These calculated values have been blurred a little, so none is exact.

Within the approximate DFT (r2SCAN) approximation, the migration barrier for 3D diffusion for interstitial B (B_{i}) diffusion in α-quartz germania (P3121, trigonal, charge state +1) takes the value about 2.97 eV.
The approximate HSE06 with spin–orbit coupling number for the conduction band discontinuity ΔEc (positive if higher in the second layer) of the Si1−xGex (x = 0.5)/Si interface on Si0.5Ge0.5(110) is -0.36 eV.
For reference, the approximate hybrid DFT (HSE06) highest transition state energy for dopant hopping for Cl migration by the vacancy mechanism in LaAlO3 (R-3c, rhombohedral, on O's site, paired with a vacancy of O, charge +1) (remark: The final single points moved r2SCAN's barrier by +0.20 eV, so it depends on the k-points, or on which electronic state a run finds) is 3.78 eV.
We consider a N atom occupying an O lattice site (N_{O}) in alpha-aluminum oxide (R-3c, rhombohedral), for which the approximate hybrid DFT (HSE06) E(0/-) - E_VBM is 2.7 eV.
The predicted binding energy of the solute-vacancy pair (positive when bound) for vacancy-assisted diffusion of substitutional Ni on Au sites in fcc gold (Fm-3m, cubic) (remark: 2 of the search's elastic bands or relaxations gave no result, which could hide a lower path), using approximate DFT (r2SCAN), is about 0.11 eV.
Approximate hybrid DFT (HSE06) predicts the complex binding energy for P_{Si}⁺ + Sb_{Si}⁺ + e⁻ → (P_{Si}–Sb_{Si})⁺ (energy cost of separating the pair) for the complex formed by a P atom occupying a Si lattice site and a Sb atom occupying a Si lattice site (P_{Si}–Sb_{Si}) in zinc blende Si0.5Ge0.5 (ordered alloy structure) (remark: P_Si(+1) can rearrange into a lower defect) to be -0.46 eV.
We report the approximate DFT (r2SCAN) segregation energy E_seg from the Si0.5Ge0.5 interior for interstitial Cu at the Si0.5Ge0.5/Si(110) interface (areal density 1.19 × 10¹⁴ cm⁻²) (remark: the alloy is an ordered stand-in) as about -0.2 eV.
We report the approximate DFT (r2SCAN) lowest energy found at a separation of 3.81 Å relative to the nearest-neighbor pair (charge state +1) for the complex formed by an In atom occupying a Sn lattice site and an O vacancy (In_{Sn}–V_{O}) in rutile stannic oxide (P42/mnm, tetragonal) as 0.42 eV.
The migration barrier in the (1 0 0) plane for interstitial Ga (Ga_{i}) diffusion in monoclinic zirconium dioxide (P21/c, monoclinic, charge state +3), according to approximate DFT (r2SCAN), is 2.27 eV.
For the change in electron barrier height (ΔΦB,n) for As substituting for Si on the film side of the interface between Si and amorphous Ti0.50Si0.50 (sample 4, site 1, coordinated by 1 Ti and 3 Si), the approximate r2SCAN (VASP, relaxed, k points: 4) value is about 0.00 eV.
The table lists the approximate r2SCAN+rVV10 with HSE06 band edges valence band discontinuity ΔEv (positive if higher in the film) for cubic MgTe2(100) deposited on rhombohedral Ga3PO7(11-20) as about 4.4 eV.
